Surrogate-model predictions

Q: What does estimated HSE06 hybrid DFT give for the Cl_O–F_O complex in hexagonal La2O3 in P-3m1?
A: The association energy ((Cl_O–F_O)[2−] from Cl_O[−] + F_O[−], > 0 is attractive) is 0.38 eV.

Q: What does ML-HSE06 hybrid DFT give for Ge on Ga's site next to La on Ga's site in zinc-blende GaAs in F-43m?
A: The association energy ((Ge_Ga–La_Ga)[+] from Ge_Ga[+] + La_Ga[0], > 0 is attractive) is 0.06 eV.

Task: estimate the ML-estimated HSE06 hybrid DFT result for the N_O–N_i complex in monoclinic HfO2 in P2_1/c.
Answer: association energy (Fermi level at the host's own trapped hole's level, > 0 is attractive) -1.86 eV

Task: estimate the ML-predicted HSE06 hybrid DFT result for Al on Ga's site next to interstitial Cl in wurtzite GaN in P63mc.
Answer: association energy ((Al_Ga–Cl_i)[0] from Al_Ga[0] + Cl_i[0], > 0 is attractive) 0.29 eV

Q: What does ML-HSE06 hybrid DFT give for the V_Si–Cr_i complex in β-Si3N4?
A: The association energy ((V_Si–Cr_i)[2−] from V_Si[3−] + Cr_i[+], > 0 is attractive) is 5.48 eV.

Q: What does surrogate HSE06 hybrid DFT give for Ge on Si's site next to P on Si's site in Si2N2O in Cmc21?
A: The association energy ((Ge_Si–P_Si)[−] from Ge_Si[0] + P_Si[−], > 0 is attractive) is 0.8 eV.

Task: estimate the estimated HSE06 hybrid DFT result for the P_Sn–Sc_Sn complex in rutile SnO2 in P4_2/mnm.
Answer: association energy ((P_Sn–Sc_Sn)[2+] from P_Sn[+] + Sc_Sn[+], > 0 is attractive) 0.57 eV

Task: estimate the estimated HSE06 hybrid DFT result for the Sn_Mg–Zn_Mg complex in periclase (MgO).
Answer: association energy (neutral defects, > 0 is attractive) 0.26 eV